Calculated results with some random noise added

According to approximate HSE06, the Mg-vacancy pair (Mg_Al–V_N) in wurtzite aluminium nitride (space group P63mc) has an association energy for neutral pair from neutral constituents (positive = bound) of 4.83 eV.
At the approximate HSE06 level, the C-F pair (C_O–F_O) in α-quartz silicon(IV) oxide (remark: C_O–F_O(-1) has rearranged away from the named sites) shows an association energy for n-type limit, EF = Ec (positive = bound) of 0.37 eV.
At the approximate HSE06 level, the Ga-K pair (Ga_Sn–K_Sn) in alpha-tin(II) oxide (space group P4/nmm) shows an association energy for Ga_Sn′ + K_Sn′ ⇌ (Ga_Sn-K_Sn)′′ (positive = bound) of 0.27 eV.
According to approximate HSE06, the As-Zn pair (As_Si–Zn_Si) in diamond cubic elemental silicon has an association energy for neutral pair from neutral constituents (positive = bound) of 1.37 eV.
According to approximate HSE06, the Mg-Na pair (Mg_Cu–Na_Cu) in cuprite red copper oxide (remark: the host may rearrange around Mg_Cu–Na_Cu(-1); the host may rearrange around Mg_Cu(-1)) has an association energy for n-type limit, EF = Ec (positive = bound) of 0.57 eV.
At the approximate HSE06 level, the La-H pair (La_Hf–H_i) in ferroelectric orthorhombic hafnium(IV) oxide shows an association energy for neutral pair from neutral constituents (positive = bound) of 5.26 eV.
According to approximate HSE06, B on Si's site next to C on N's site in β-Si3N4 (space group P63/m) has an association energy for B_Si′ + C_N′ ⇌ (B_Si-C_N)′′ (positive = bound) of -1.27 eV.
According to approximate HSE06, the Mg-Y pair (Mg_Zr–Y_Zr) in m-zirconium(IV) oxide has an association energy for neutral pair from neutral constituents (positive = bound) of 1.13 eV.
According to approximate HSE06, the As-Cl pair (As_Si–Cl_C) in 4H-carborundum has an association energy for As_Si^{•} + Cl_C^{×} ⇌ (As_Si-Cl_C)^{•} (positive = bound) of 1.4 eV.
At the approximate HSE06 level, the F-Mg pair (F_O–Mg_Al) in rhombohedral lanthanum aluminium oxide (space group R-3c) shows an association energy for F_O^{•} + Mg_Al′ ⇌ (F_O-Mg_Al)^{×} (positive = bound) of 0.2 eV.
At the approximate HSE06 level, the C-Cl pair (C_Al–Cl_O) in alpha-aluminum(III) oxide (remark: C_Al–Cl_O can rearrange into a lower defect) shows an association energy for neutral pair from neutral constituents (positive = bound) of 5.31 eV.
According to approximate HSE06, Ge on La's site next to Si on La's site in hexagonal La2O3 (space group P-3m1) has an association energy for Ge_La′′′ + Si_La^{•} ⇌ (Ge_La-Si_La)′′ (positive = bound) of 0.74 eV.
According to approximate HSE06, the Mg-vacancy pair (Mg_Ga–V_Ga) in wurtzite gallium mononitride (remark: the host may rearrange around Mg_Ga–v_Ga(0); Mg_Ga–v_Ga can rearrange into a lower defect) has an association energy for neutral pair from neutral constituents (positive = bound) of 1.65 eV.
According to approximate HSE06, the W-vacancy pair (W_In–V_Zn) in indium gallium zinc oxide (InGaZnO4) (space group P2/m) (alloy with ordered site occupancy) (remark: W_In(+3) may not be converged; the host may rearrange around v_Zn(+1); a lower state of v_Zn(+1) may be missing) has an association energy for p-type limit, EF = Ev (positive = bound) of -0.83 eV.
At the approximate HSE06 level, interstitial H next to interstitial H in cubic Y2O3 (space group Ia-3) shows an association energy for Fermi level at the host's own trapped hole's level (positive = bound) of -0.3 eV.
At the approximate HSE06 level, the As-P pair (As_Si–P_Ge) in zinc blende Si0.5Ge0.5 (alloy with ordered site occupancy) (remark: As_Si–P_Ge can rearrange into a lower defect) shows an association energy for neutral pair from neutral constituents (positive = bound) of 0.47 eV.
According to approximate HSE06, Zn on Ga's site next to a vacancy of Sb in zinc-blende GaSb (space group F-43m) (remark: v_Sb can rearrange into a lower defect) has an association energy for EF = Ev + Eg/2 (positive = bound) of 0.9 eV.
According to approximate HSE06, the In-vacancy pair (In_Ga–V_As) in zinc blende gallium monoarsenide (space group F-43m) (remark: v_As can rearrange into a lower defect) has an association energy for neutral pair from neutral constituents (positive = bound) of 0.76 eV.
According to approximate HSE06, the C-vacancy pair (C_B–V_N) in boron nitride (BN) (space group F-43m) (remark: C_B–v_N can rearrange into a lower defect; v_N can rearrange into a lower defect) has an association energy for C_B^{•} + V_N^{•} ⇌ (C_B-V_N)^{••} (positive = bound) of -0.34 eV.
According to approximate HSE06, the N-Si pair (N_O–Si_Sc) in cubic scandium sesquioxide (space group Ia-3) has an association energy for neutral pair from neutral constituents (positive = bound) of 4.37 eV.
At the approximate HSE06 level, the N-Ti pair (N_O–Ti_In) in c-diindium trioxide (remark: N_O–Ti_In(+5) may not be converged) shows an association energy for N_O^{••••} + Ti_In^{•} ⇌ (N_O-Ti_In)^{•••••} (positive = bound) of -0.85 eV.
At the approximate HSE06 level, La on Hf's site next to Y on Hf's site in HfSiO4 (space group I41/amd) shows an association energy for neutral pair from neutral constituents (positive = bound) of 0 eV.
At the approximate HSE06 level, the Cl-N pair (Cl_Se–N_Se) in 2H-tungsten(IV) selenide (space group P63/mmc) shows an association energy for neutral pair from neutral constituents (positive = bound) of 1.5 eV.
According to approximate HSE06, the B-O pair (B_C–O_C) in carbon (C) (space group Fd-3m) has an association energy for B_C′ + O_C^{••} ⇌ (B_C-O_C)^{•} (positive = bound) of 3.45 eV.
At the approximate HSE06 level, Sc on Hf's site next to Si on Hf's site in HfZrO4 (space group Pc) (an ordered alloy) (remark: some electrons of Sc_Hf–Si_Hf(-2) may be the host's own) shows an association energy for Sc_Hf′ + Si_Hf′ ⇌ (Sc_Hf-Si_Hf)′′ (positive = bound) of -0.17 eV.
At the approximate HSE06 level, the C-Si pair (C_As–Si_In) in CuAu-type In0.5Ga0.5As (alloy with ordered site occupancy) (remark: C_As–Si_In(0) can rearrange into a lower defect) shows an association energy for EF = Ev + Eg/2 (positive = bound) of 0.58 eV.
At the approximate HSE06 level, the B-B pair (B_Be–B_Be) in α-beryllium monoxide (remark: the host may rearrange around B_Be–B_Be(-4); B_Be–B_Be(-4) may not be converged) shows an association energy for B_Be′′′ + B_Be′ ⇌ (B_Be-B_Be)′′′′ (positive = bound) of 2.73 eV.
According to approximate HSE06, the Al-H pair (Al_Si–H_i) in sinoite (disilicon dinitride oxide) has an association energy for neutral pair from neutral constituents (positive = bound) of 4.52 eV.
According to approximate HSE06, the N-Ta pair (N_S–Ta_Mo) in molybdenite (moly disulfide) (space group P63/mmc) has an association energy for N_S^{×} + Ta_Mo′ ⇌ (N_S-Ta_Mo)′ (positive = bound) of 0.12 eV.